These calculated values have been blurred a little, so none is exact

The Mg-on-Hf substitution next to the Ca-on-Hf substitution in monoclinic HfO2 was studied in approximate HSE06 (remark: Ca_Hf–Mg_Hf(-4) may not be converged), where its energy gain upon Ca_Hf(-2) + Mg_Hf(-2) → Ca_Hf–Mg_Hf(-4) equals -0.51 eV.